| Compound | Symmetry | Case | Functional | Remark | Result |
|---|---|---|---|---|---|
| monolayer α-In2Se3 (tetrahedral In down) on NbSe2 | - | - | ML-r2SCAN+rVV10 | - | work of separation without relaxation 0.2 J/m2 |
| orthorhombic P | #64 | dilute Mn impurity | ML-r2SCAN+rVV10 | - | E_sol relative to the pure solute element 0.6 eV |
| glassy Al₂O₃-SiO₂ (molar ratio 70.9:29.1) | - | - | ML-r²SCAN | a learned potential made the glass | formation energy -3.1 eV per atom |
| monoclinic Rb₅Ta₁₂N₂₀ | #12 | (001) surface plane | ML-r²SCAN | - | surface energy 0.2 J/m2 |
| Fe2Se3Ga | Cmmm | (010) surface | ML-r²SCAN | - | ΔE_C* (r2SCAN) 4.3 eV |
| glassy Ga₂O₃-Y₂O₃ (molar ratio 70:30) | - | - | ML-HSE06 | a learned potential made the glass | estimated E_gap (incl. tail states) 4.4 eV |
| monoclinic Sr₆GeN₂ | #12 | - | ML-r2SCAN+rVV10 | - | estimated VBM–CBM gap 0.0 eV |
| hexagonal Ga₂Fe₃Zn | #194 | (213̄0) surface plane | ML-r²SCAN | - | surface energy 1.6 J/m2 |
| BiSb(PO4)2 | C2/m | - | ML-r2SCAN+U | - | CBM effective mass 1.1 m_0 |
| interface of InGaP (In fraction 0.5) with GaAsSb (Sb fraction 0.1875), pseudomorphic on In₀.₆₂₅Al₀.₃₇₅As(001) | - | - | ML-HSE06+SOC | this method failed a lab check | band offset VBM(In₀.₅Ga₀.₅P) − VBM(GaAs₀.₈₁₂₅Sb₀.₁₈₇₅) -0.5 eV |
| orthorhombic Ni₂N | #58 | (010) surface plane | ML-r²SCAN | - | vacuum work function 5.0 eV |
| orthorhombic Cs₁₀AlAu₈S₂ICl₂ | #24 | - | ML-r²SCAN | - | B0 13 GPa |
| tetragonal MgHfN₂ | #141 | point defect Al_Mg | ML-HSE06 | further charges may be stable | (0/+1) level relative to the valence band maximum 1.8 eV |
| monoclinic CrTeO₃ | #14 | - | ML-HSE06 | - | ion-clamped dielectric constant 4.5 |
| amorphous Si77Mg12Ti11 oxide | - | - | ML-HSE06 | a learned potential made the glass | estimated E_gap (incl. tail states) 4.5 eV |
| BaMn2F6 | P42/mnm | (100) surface, from the bulk band edges | ML-r2SCAN+U | - | E_vac − E_VBM 6.3 eV |
| glassy SiO₂-Al₂O₃-TiO₂-SrO (molar ratio 72.1:9.3:13.1:5.5) | - | - | ML-r²SCAN | a learned potential made the glass | formation energy -3.0 eV per atom |
| P4₂/mnm IrO₂(101)/F4̄3m BeTe(100) contact, coincidence cell 2 | - | - | ML-r2SCAN+rVV10 with HSE06 band edges | this method failed a lab check | n-SBH 2.1 eV |
| monoclinic InAl₂P₃ | #9 | - | ML-r2SCAN+rVV10 | - | κL (avg., isotopically pure, 300 K, r2SCAN-BTE) 25 W m⁻¹ K⁻¹ |
| tetragonal LaMnGa₆ | #123 | (113) surface plane | ML-r²SCAN | - | surface energy 0.9 J/m2 |
| CaSn3Ta2O12 | C2/c | - | ML-r2SCAN+rVV10 | - | CBM effective mass 0.5 m_0 |
| triclinic Ba₄Co₄CuPt₈Rh₆ | #1 | - | ML-r²SCAN | - | G 43 GPa |
| LiBaAs | P-6m2 | Zn on Li's site | ML-DD-RSH-CAM | further charges may be stable | (0/+1) level relative to the valence band maximum 1.2 eV |
| amorphous Ge82Sr18 oxide | - | - | ML-HSE06 | a learned potential made the glass | estimated E_gap (incl. tail states) 4.5 eV |